Estimates, from a fitted model

# ML-estimated energy of formation [eV/atom]
GdCo₀.₉₉Zn₀.₀₁O₂.₉₆₈ = -2.6
La0.8Pr0.2S = -2.3
K₃Cl = -1.0
TeS = 0.00
BLiS₂ = -1.0
BSeF = -1.4
PdBr4 = -0.26
KCl₂ [I4/mmm] = -1.5